Estimated by a model fitted to DFT

| Crystal | Method | Remark | Result |
|---|---|---|---|
| film of TaB$_2$(10-12) on cubic TaN(100) | estimated r2SCAN+rVV10 | - | interface separation energy 4.4 J m-2 |
| film of IrSi(011) on Ni$_3$Ge(100) | estimated r2SCAN+rVV10 | - | interface separation energy 4.4 J m-2 |
| CoAl(110) on KBr(001) (rock salt structure) | estimated r2SCAN+rVV10 | this method failed a lab check: a work of adhesion's change between two substrates | work of interfacial separation per unit area 0.3 J m-2 |
| film of Ir(110) on LaCuO$_2$(01-12) | estimated r2SCAN+rVV10 | this method failed a lab check: work of separation | interface separation energy 1.8 J m-2 |
| film of PtGe$_2$(101) on cubic CuI(110) | estimated r2SCAN+rVV10 | this method failed a lab check: work of separation | interface separation energy 0.7 J m-2 |
| film of TaN(11-20) (P-6m2) on CrB(021) | estimated r2SCAN+rVV10 | - | interface separation energy 5.6 J m-2 |
| film of NdAlO$_3$(10-11) on YAlO$_3$(110) | estimated r2SCAN+rVV10 | - | interface separation energy 3.2 J m-2 |
| film of Nb$_5$N$_6$(0001) on Ta$_2$Si(112) | estimated r2SCAN+rVV10 | - | interface separation energy 3.7 J m-2 |
| film of ThGe(100) on InTe(100) | estimated r2SCAN+rVV10 | - | interface separation energy 1.2 J m-2 |
| film of Cu(111) on polar orthorhombic hafnia-type ZrO$_2$(210) | estimated r2SCAN+rVV10 | this method failed a lab check: a work of adhesion's change between two substrates | work of interfacial separation per unit area 1.1 J m-2 |
| film of SrGd$_2$O$_4$(100) on MoSe$_2$(0001) | estimated r2SCAN+rVV10 | - | interface separation energy 0.5 J m-2 |
| film of Sr$_3$As$_4$(110) on Na$_3$AgO$_2$(110) | estimated r2SCAN+rVV10 | - | interface separation energy 1.1 J m-2 |
| I4/mcm Nb5Si3(101) on P2/c GdTaO4(001) | estimated r2SCAN+rVV10 | this method failed a lab check: work of separation | interface separation energy 1.8 J m-2 |
| Zn(0001) on TaC(110) (rock salt structure) | estimated r2SCAN+rVV10 | this method has passed no lab check, and failed one on pairs that react | work of interfacial separation per unit area 2.8 J m-2 |
| film of Ru(0001) on OsB$_2$(210) | estimated r2SCAN+rVV10 | this method has passed no lab check, and failed one on pairs that react | work of interfacial separation per unit area 4.3 J m-2 |
| Fm-3m Ag(100) on I4/mmm ZrAl3(101) | estimated r2SCAN+rVV10 | - | interface separation energy 2.4 J m-2 |